Ca2ThSi8O20 [I422], Mn on Th's site | ML-DD-RSH-CAM (remark: further charges may be stable) | (-/0) level relative to the valence band maximum 3.45 eV
Ca2Au3 [Fdd2] | ML-DFT-r2SCAN | plasma frequency 3.58 eV